Surrogate-model predictions

ML-estimated HSE06 run on monoclinic Ga2O3, Ge-for-Ga substitution complexed with a Si-for-O substitution (remark: shallow levels aren't counted) finished: (3+/1+) thermodynamic transition level below the conduction band edge = 2.18 eV
ML-estimated HSE06 run on alpha-Al2O3 (space group #167), Be interstitial complexed with the Cr interstitial (remark: shallow levels aren't counted) finished: (0/1-) thermodynamic transition level below the conduction band edge = 0.47 eV
surrogate HSE06 run on monoclinic HfO2, I-for-O substitution complexed with a Hf vacancy (remark: shallow levels aren't counted) finished: (5+/3+) thermodynamic transition level below the conduction band edge = 5.12 eV
surrogate HSE06 run on 4H-SiC (space group #186), O-for-Si substitution complexed with a Sn-for-C substitution (remark: shallow levels aren't counted) finished: (1+/0) thermodynamic transition level below the conduction band edge = 2.08 eV
ML-predicted HSE06 run on cubic CeO2, As-for-Ce substitution complexed with the H interstitial (remark: shallow levels aren't counted) finished: (2+/0) thermodynamic transition level below the conduction band edge = 1.1 eV
ML-HSE06 run on HfZrO4 (space group Pc), Zn on Zr's site next to interstitial H, an ordered alloy (remark: shallow levels aren't counted) finished: (0/1-) thermodynamic transition level below the conduction band edge = 4.61 eV
estimated HSE06 run on diamond (C), Mg on a lattice site complexed with the F interstitial (remark: shallow levels aren't counted) finished: (0/1-) thermodynamic transition level below the conduction band edge = 3.45 eV
surrogate HSE06 run on cubic Y2O3 (space group #206), Cd-for-Y substitution complexed with a F-for-O substitution (remark: shallow levels aren't counted) finished: (0/2-) thermodynamic transition level below the conduction band edge = 0.64 eV
surrogate HSE06 run on monoclinic ZrO2 (space group P21/c), Fe on Zr's site next to Te on O's site (remark: shallow levels aren't counted) finished: (5+/4+) thermodynamic transition level below the conduction band edge = 4.59 eV
ML-estimated HSE06 run on rutile SnO2 (space group P42/mnm), Mg on Sn's site next to interstitial F (remark: shallow levels aren't counted) finished: (0/1-) thermodynamic transition level below the conduction band edge = 1.83 eV
ML-HSE06 run on zinc-blende SiGe, S-for-Si substitution complexed with a Sn-for-Ge substitution, ordered alloy structure (remark: shallow levels aren't counted) finished: (1+/0) thermodynamic transition level below the conduction band edge = 0.39 eV
estimated HSE06 run on ZrSiO4 (space group I41/amd), Cu on Si's site next to Nb on Zr's site (remark: shallow levels aren't counted) finished: (1-/2-) thermodynamic transition level below the conduction band edge = 3.05 eV
surrogate HSE06 run on HfSiO4 (space group #141), Ba-for-Si substitution complexed with the vanadium interstitial (remark: shallow levels aren't counted) finished: (2-/3-) thermodynamic transition level below the conduction band edge = 0.46 eV
ML-estimated HSE06 run on bixbyite In2O3, Re-for-In substitution complexed with a Sc-for-In substitution (remark: shallow levels aren't counted) finished: (3+/2+) thermodynamic transition level below the conduction band edge = 0.68 eV
estimated HSE06 run on diamond cubic Si (space group Fd-3m), interstitial Cr next to interstitial Cu (remark: shallow levels aren't counted) finished: (2+/1+) thermodynamic transition level below the conduction band edge = 0.79 eV
surrogate HSE06 run on rhombohedral LaAlO3 (space group R-3c), Ca on Al's site next to Y on La's site (remark: shallow levels aren't counted) finished: (2+/1+) thermodynamic transition level below the conduction band edge = 5.13 eV
surrogate HSE06 run on sinoite (Si2N2O), Ga-for-O substitution complexed with a N vacancy (remark: shallow levels aren't counted) finished: (2+/1+) thermodynamic transition level below the conduction band edge = 5.18 eV
ML-HSE06 run on w-AlN, Ga-for-N substitution complexed with a S-for-N substitution (remark: shallow levels aren't counted) finished: (1+/0) thermodynamic transition level below the conduction band edge = 2.38 eV